These calculated values have been blurred a little, so none is exact.

Approximate DFT (r2SCAN) predicts the E_f^vac for vacancy-assisted diffusion of substitutional Re on W sites in bcc W (remark: The final single points moved r2SCAN's barrier by +0.27 eV, so it depends on the k-points, or on which electronic state a run finds) to be about 3.38 eV.
We consider vacancy-assisted diffusion of substitutional Pd on Nb sites in bcc Nb, for which the approximate DFT (r2SCAN) E_f^vac is about 3.08 eV.
Note on Mn migration by the vacancy mechanism in Ti (P63/mmc, hcp, on Ti's site, paired with a vacancy of Ti): E_f^vac with approximate DFT (r2SCAN) is about 2.18 eV.
The approximate DFT (r2SCAN) functional places the E_f^vac for vacancy-assisted diffusion of substitutional Cr on Ir sites in fcc Ir at 1.3 eV.
For vacancy-assisted diffusion of substitutional Co on Ag sites in fcc Ag, the E_f^vac expected from approximate DFT (r2SCAN) is 0.99 eV.
The E_f^vac obtained with approximate DFT (r2SCAN) for vacancy-assisted diffusion of substitutional Zn on Cu sites in fcc Cu is about 1.58 eV.
With the approximate DFT (r2SCAN) functional, the E_f^vac for vacancy-assisted diffusion of substitutional Pd on Nb sites in bcc Nb works out to about 2.62 eV.
For the E_f^vac of Zn migration by the vacancy mechanism in Ir (Fm-3m, fcc, on Ir's site, paired with a vacancy of Ir), approximate DFT (r2SCAN) yields about 1.50 eV.
When vacancy-assisted diffusion of substitutional Co on Ta sites in bcc Ta is treated with approximate DFT (r2SCAN), the E_f^vac is 2.64 eV.
Q: What is the approximate DFT (r2SCAN) E_f^vac for vacancy-assisted diffusion of substitutional Ta on Rh sites in fcc Rh? A: about 1.53 eV.
In the case of vacancy-assisted diffusion of substitutional Sn on Pt sites in fcc Pt, the E_f^vac from approximate DFT (r2SCAN) is 0.6 eV.
The approximate DFT (r2SCAN) data give the E_f^vac for vacancy-assisted diffusion of substitutional vanadium on Ta sites in bcc Ta as 3.3 eV.
Next is vacancy-assisted diffusion of substitutional Si on Ni sites in fcc Ni, where approximate DFT (r2SCAN) puts the E_f^vac at 1.86 eV.
